Properties predicted by machine learning for possibly hypothetical materials (not calculations)

ML-RPBE predicts that the (131) surface plane of LaRhAl<sub>2</sub> (Cmcm, No. 63) has an adsorption energy of OH by RPBE of -1.6 eV. ML-RPBE gives the (112) surface plane of ScMn<sub>4</sub>SbTe<sub>2</sub> (Pmm2, No. 25) an adsorption energy of O by RPBE of -1.3 eV. an ML model of the study of adsorption in HSE06 (starting from r2SCAN's structures) predicts that the (130) surface plane of Ti<sub>4</sub>GaTe<sub>2</sub> (Cmcm, No. 63) has an adsorption energy of H by HSE06 of -1.1 eV. an ML model of the study of adsorption in HSE06+D4 (starting from r2SCAN's structures) gives the (110) surface plane of Ge<sub>3</sub>Sb<sub>4</sub>O<sub>12</sub> (I-43d, No. 220) an adsorption energy of F by HSE06+D4 of 0.3 eV. ML-r²SCAN gives the (11-21) surface plane of ErRhSi (P-62m, No. 189) an adsorption energy of H by r2SCAN of -0.9 eV. ML-r²SCAN gives the (001) surface plane of Ir<sub>4</sub>Si (I4/mmm, No. 139) an adsorption energy of H by r2SCAN of -0.6 eV. an ML model of the study of adsorption in HSE06+D4 (starting from r2SCAN's structures) gives the (001) surface plane of InMo<sub>2</sub>Te<sub>4</sub> (P2/m, No. 10) an adsorption energy of H by HSE06+D4 of 0.4 eV. ML-r²SCAN gives the (010) surface plane of Tl<sub>2</sub>GaCrO<sub>6</sub> (C2/m, No. 12) an adsorption energy of F by r2SCAN of 0.4 eV. an ML model of the study of adsorption in HSE06+D4 (starting from r2SCAN's structures) predicts that the (001) surface plane of Ti<sub>7</sub>CdBr<sub>2</sub>N<sub>3</sub> (Immm, No. 71) has an adsorption energy of O by HSE06+D4 of -1.6 eV. ML-r²SCAN predicts that the (001) surface plane of Pt<sub>6</sub>Cu<sub>5</sub>In (P2/m, No. 10) has an adsorption energy of H by r2SCAN of -0.6 eV. ML-r²SCAN gives the (001) surface plane of TbFeGe (P4/nmm, No. 129) an adsorption energy of OH by r2SCAN of -1.7 eV. ML-RPBE predicts that the (110) surface plane of ZnGa<sub>2</sub>Co<sub>9</sub>Ge<sub>6</sub>Pd<sub>3</sub> (Pm-3m, No. 221) has an adsorption energy of H by RPBE of -0.3 eV. an ML model of the study of adsorption in HSE06 (starting from r2SCAN's structures) gives the (0001) surface plane of Ti<sub>3</sub>RuIr<sub>2</sub> (P-31m, No. 162) an adsorption energy of H by HSE06 of -0.7 eV. ML-RPBE predicts that the (10-14) surface plane of HfCaC<sub>2</sub> (R-3m, No. 166) has an adsorption energy of H by RPBE of -1.0 eV. ML-RPBE predicts that a (11-4) slab of Ca2FeMoO6 (C2/m) has an adsorption energy of O by RPBE of 0.1 eV. ML-RPBE predicts that the (110) surface plane of pyrochlore Sc<sub>2</sub>Mn<sub>2</sub>O<sub>7</sub> has an adsorption energy of OH by RPBE of -0.1 eV.